Learned estimates of DFT results (not simulated directly):

| crystal | symmetry | theory | result |
|---|---|---|---|
| InSbSe₄ | Imma, No. 74 | ML-DFT (r2SCAN) | vibrational free energy (1000 K) -465 meV/atom |
| TiSbGaN | P3̄m1, No. 164 | ML-DFT (r2SCAN) | longitudinal sound speed 4.63 km/s |
| SrCa₂(PO₄)₂ | R3̄, No. 148 | ML-DFT (r2SCAN) | gap slope with pressure 35 meV/GPa |
| PtGaO₂ | R3̄m, No. 166 | ML-DFT (r2SCAN) | hydrostatic bulk modulus 217 GPa |
| Ba₂La₂Co | P4/mmm, No. 123 | ML-DFT (r2SCAN) | interband ε2 (1 eV) 31.2 |
| Zr₆AlSb | P6̄m2, No. 187 | ML-DFT (r2SCAN) | universal anisotropy index 2.78 |
| P6/mmm ScB2(10-11) on Pa-3 PdSb2(110), fit 2 | - | ML-r²SCAN+rVV10 | shortest distance across 2.16 Å |
| NiFe₂SiO₆ | C2, No. 5 | ML-r²SCAN+U | Debye temperature 606 K |